Calculated results with some random noise added

We ran approximate HSE06 on the Mo_In-Zr_In pair in bixbyite In2O3 and found that its charge-conserving binding energy for Mo_In(+3) + Zr_In(+1) → Mo_In–Zr_In(+4) is -0.62 eV. We ran approximate HSE06 on Al on Hf's site next to Ba on Hf's site in monoclinic HfO2 and found that its reaction energy gain for Al_Hf(-1) + Ba_Hf(-2) → Al_Hf–Ba_Hf(-3) is 0.75 eV. We ran approximate HSE06 on gallium replacing a silicon atom beside gallium in place of one silicon atom in α-quartz SiO2 and found that its neutral binding energy is 0.73 eV. When Nb on Zr's site next to Sr on Zr's site in monoclinic ZrO2 in P21/c is calculated with approximate HSE06, the binding energy with the Fermi level at the conduction band's bottom is -0.04 eV.